| Formula | Symmetry | Functional | Electron density of states mass [m_e] |
|---|---|---|---|
| KCa2BiO5 | #71 | ML-r2SCAN meta-GGA | 0.64 |